Approximate values from a learned model for materials that may not exist (not simulated directly)

When Sr$_{3}$B$_{6}$O$_{11}$(OH)$_{2}$ (#2) is calculated with ML-r2SCAN, the electronic permittivity by r2SCAN is 2.67. When a TiN (001)/CaO (001) stack is calculated with ML-r2SCAN+rVV10 with HSE06 band edges, the electron barrier is 1.88 eV. We ran ML-r2SCAN+rVV10 on glassy Ta$_{34}$Se$_{13}$Te$_{53}$ (remark: a learned potential made the glass) and found that its density is 7.87 g/cm³. When amorphous Si51Y33La16 oxide is calculated with ML-r2SCAN (remark: a learned potential made the glass), the formation energy is -3.37 eV/atom.